Approximate values: calculated results with some random noise added.

[approximate dielectric-dependent hybrid with spin–orbit coupling] The valence band discontinuity ΔE_v (positive if higher in the first layer) for the β-Al0.25In0.25Ga1.5O3/β-(Al0.75In0.25)2O3 heterojunction grown on β-Al0.25In0.25Ga1.5O3(−201) (remark: this method failed a lab check: barrier for holes) is about 0.2 eV.
Within the approximate HSE06 (VASP, unrelaxed, k points: 2, spin: True) approximation, the dopant segregation energy referenced to the bulk for P for Si in plane 1 (site 1, with 2 Ge and 2 Si as neighbours) at a contact of amorphous Ti0.33(Si,Ge)0.67 on Si0.5Ge0.5, sample 2 takes the value about -1.09 eV.
Q: What is the approximate HSE06 with spin–orbit coupling valence band discontinuity ΔE_v (positive if higher in the first layer) for Hg0.25Mg0.75S/MgS0.9375Se0.0625 on ZnSe(001)? A: 0.54 eV.
The approximate r2SCAN+rVV10 with HSE06 band edges value of the valence band discontinuity ΔE_v (positive if higher in the film) for MgO(100) (Fm-3m) on top of Ba2ZnO3(001) (C2/c) is about -0.37 eV.
Approximate r2SCAN+rVV10 predicts the work of separation W_sep for Au(001) bonded to TiSi(110) to be about 2.58 J/m2.
